Machine-learning estimates (not calculations)

formula  space group  case  theory  remark  result
amorphous Sr57As36Sc7 oxide  -  -  ML-r2SCAN meta-GGA  a learned potential made the glass  ΔEf -2.80 eV per atom
Li2Te4W4O25  C2/c  -  ML-r2SCAN meta-GGA  -  estimated band gap Eg 2.51 eV
YCdSnSbO7  Imma  substitutional chlorine impurity at the oxygen site (Cl_O), in the growth that favours it most  ML-r²SCAN with HSE06 band edges  further charges may be stable  E_form (EF at midgap) 1.40 eV
Pnma SrRuO3(101) on P63/m Si3N4(10-10)  -  -  ML-r²SCAN+rVV10 with HSE06 band edges  this method failed a lab check  Ec − EF at the interface 4.31 eV
Cs6B9Te5S9  C2/m  (20-1) face, from the bulk band edges  ML-r²SCAN+rVV10  -  ionization potential 4.34 eV
stack with Ce oxide between amorphous SiO2 and amorphous HfO2 at a coverage of 3.6×10¹⁴ cations/cm²  -  -  ML-r2SCAN meta-GGA  a learned potential made the glass; this method failed a lab check; the HfO2 is largely crystalline  threshold voltage shift -0.486 V
Mg6ScAu2  P-62m  (21-31) face  ML-r²SCAN+rVV10  -  surface energy 1.07 J m⁻²
Er2MgTe4  Fd-3m  -  ML-r²SCAN+rVV10  4f levels left out  estimated band gap Eg 1.00 eV